Machine-learning estimates, not calculations

At the surrogate r2SCAN+rVV10 level, a film of Sm(0001) (P6_3/mmc) on CdZnTe2(112) (P-4m2) [zincblende (110)] (remark: this method failed a lab check: work of separation) shows a work of separation of 1.65 J/m². According to surrogate r2SCAN+rVV10, a film of As2Se3(010) (P2_1/c) on CsF(100) (Fm-3m) has a work of separation of 0.25 J/m². According to surrogate r2SCAN+rVV10, P6/mmm BaAg5(11-21) on P4/nmm BaHI(001) (remark: this method failed a lab check: work of separation) has a work of separation of 0.34 J/m². At the surrogate r2SCAN+rVV10 level, the CoAl(110)/tetragonal zirconia-structured HfO2(101) interface (remark: this method failed a lab check: a work of adhesion's change between two substrates) shows a work of separation of 1.28 J/m². According to surrogate r2SCAN+rVV10, the Pb(111)/rutile-structured GeO2(101) interface (remark: this method failed a lab check: a work of adhesion's change between two substrates) has a work of separation of 0.68 J/m². At the surrogate r2SCAN+rVV10 level, a film of ScRh3(100) (Pm-3m) on FePt(100) (P4/mmm) shows a work of separation of 4.96 J/m². At the surrogate r2SCAN+rVV10 level, a film of PrHg(110) (Pm-3m) on RuSi(110) (P2_13) (remark: this method failed a lab check: work of separation) shows a work of separation of 2.83 J/m². According to surrogate r2SCAN+rVV10, K(110) on LaScO3(010) (orthorhombic perovskite structure) (remark: this method failed a lab check: a work of adhesion's change between two substrates) has a work of separation of 0.82 J/m². At the surrogate r2SCAN+rVV10 level, a film of Ti2AlN(0001) (P6_3/mmc) on Ba2Bi2O5(100) (P2_1/c) (remark: this method failed a lab check: work of separation) shows a work of separation of 2.69 J/m². According to surrogate r2SCAN+rVV10, P-6m2 NbN(10-11) on P-4m2 AlInP2(112) [zincblende (110)] (remark: this method failed a lab check: work of separation) has a work of separation of 2.49 J/m². According to surrogate r2SCAN+rVV10, the La(111)/CaZrO3(001) interface (remark: this method failed a lab check: a work of adhesion's change between two substrates) has a work of separation of 1.39 J/m². At the surrogate r2SCAN+rVV10 level, a film of W(110) (Im-3m) on Ni3C(10-14) (R-3c) shows a work of separation of 5.02 J/m². According to surrogate r2SCAN+rVV10, P63/mcm Hf5Al3N(0001) on I-42m Ag2BaGeS4(100) (remark: this method failed a lab check: work of separation) has a work of separation of 2.18 J/m². At the surrogate r2SCAN+rVV10 level, a film of Li2PdO2(011) (Immm) on RuSb2(010) (Pnnm) shows a work of separation of 0.46 J/m². At the surrogate r2SCAN+rVV10 level, a film of CuInSe2(101) (I-42d) on Ag2SiS3(10-1) (P2_1/c) shows a work of separation of 0.41 J/m². According to surrogate r2SCAN+rVV10, a film of V(110) (Im-3m) on Rb2PtCl6(110) (Fm-3m) (remark: this method failed a lab check: work of separation) has a work of separation of 2.06 J/m². According to surrogate r2SCAN+rVV10, a film of V2C(110) (Pbcn) on SnS(100) (Pnma) (remark: this method failed a lab check: work of separation) has a work of separation of 2.81 J/m². According to surrogate r2SCAN+rVV10, a film of Ta3AlC2(0001) (P6_3/mmc) on SrRuO3(100) (Pnma) has a work of separation of 3.46 J/m². At the surrogate r2SCAN+rVV10 level, a film of YGa2(10-11) (P6/mmm) on Na(100) (Im-3m) shows a work of separation of 0.99 J/m². According to surrogate r2SCAN+rVV10, a film of ZrSi2(021) (Cmcm) on Zr2Si(211) (I4/mcm) has a work of separation of 3.13 J/m². At the surrogate r2SCAN+rVV10 level, Pm-3n V3Sn(110) on P-6m2 ZrTe(10-11) shows a work of separation of 3.3 J/m². According to surrogate r2SCAN+rVV10, a film of Ba2PbO4(110) (I4/mmm) on C(110) (Fd-3m) has a work of separation of 1.79 J/m². At the surrogate r2SCAN+rVV10 level, Pm-3m NiAl(110) on Fm-3m Co2MnSi(111) shows a work of separation of 3.47 J/m². At the surrogate r2SCAN+rVV10 level, a film of Sn(101) (I4_1/amd) on LaSn3(100) (Pm-3m) shows a work of separation of 1.34 J/m².